Task: estimate the ML-r²SCAN+U result for Ac3B2CrO9 (space group P-3m1).
Answer: electron effective mass along [001] 2.59 mₑ

Q: What does ML-DFT-r2SCAN give for Ca2AgAs3 (space group Fmmm)?
A: The localised surface plasmon Q factor (−ε1/ε2) for 633 nm light is 0.04.

Q: What does ML-r²SCAN+rVV10 give for Ir2PtSe6 (space group P-31m)?
A: The electronic DOS g(EF) is 0.385 per eV per atom.

Task: estimate the ML-DFT-r2SCAN result for Th2Nb6O19 (space group P63/mcm).
Answer: estimated direct gap Eg,dir with spin-orbit coupling included 3.13 eV

Q: What does ML-r²SCAN shifted to the HSE06 gap give for AgCrZrS4 (space group P2)?
A: The estimated optical absorption onset relative to Eg is 0.220 eV.

Q: What does ML-DFT-r2SCAN give for Ba2ScInO5 (space group Pccn)?
A: The Frohlich constant for electrons is 2.02.

Task: estimate the ML-DFT-r2SCAN result for LaZn2IrSi (space group I-4m2).
Answer: width of the hyperbolic region 0.000 eV

Task: estimate the ML-DFT-r2SCAN result for Ta7Re4B4 (space group Immm).
Answer: maximum plasma energy ħω_p 3.80 eV

Q: What does ML-DFT-r2SCAN give for SrMg11Zn2Au7 (space group Pmm2)?
A: The cell volume per atom is 19.7 Å3/atom.

Q: What does ML-DFT-r2SCAN give for BeZn3SiSb2P12 (space group I-42d)?
A: The B/G ratio is 1.45.

Task: estimate the ML-r²SCAN with HSE06 band edges result for niobium replacing titanium (Nb_Ti) in BaTi2O5 (barium dititanate) (space group Pnma) (remark: further charges may be stable).
Answer: donor level (+1/0) below Ec 0.68 eV

Q: What does ML-r²SCAN+rVV10 give for Ag2Ga2Te3Se (space group C2)?
A: The mdh* is 0.48 mₑ.

Q: What does ML-DFT-r2SCAN give for Fe2VBi5 (space group Pbam)?
A: The product of electrical resistivity ρ and carrier mean free path λ is 27.5 ×10⁻¹⁶ Ω m².

Q: What does ML-DFT-r2SCAN give for MnHfCr2S6 (space group P1)?
A: The energy span of the magnon dispersion is 47 meV.

Q: What does ML-r²SCAN with HSE06 band edges give for cobalt replacing lanthanum (Co_La) in La2O3 (lanthana) (space group P-3m1) (remark: further charges may be stable)?
A: The acceptor level (0/-1) below Ec is 3.05 eV.

Task: estimate the ML-r²SCAN0, of the electrons alone, at long wavelengths result for Ca3MgO4 (space group Cmmm).
Answer: linear birefringence 0.000